Learned estimates of DFT results for known or invented materials (not first-principles results).

| Formula | Symmetry | Functional | Estimated E_g [eV] |
|---|---|---|---|
| Rb₂LiNbSe₄ | C2 | ML-HSEsol | 2.44 |
| Cd₃Te₂Se | P31m | ML-DFT-HSE06 | 1.31 |
| Sc₈Cr₇Te₂₄WAu₈ | P2₁/m | ML-DFT-HSE06 | 0.00 |
| KMgScF₆ | P-31c | ML-DFT-HSE06 | 9.47 |